Crystal	Functional	Areal energy density of the interface [J m⁻²]
PdGa/InGaAs2 (110) stack	ML-r2SCAN	0.86
Ru2Si/GaAs (100) stack	ML-r2SCAN	1.13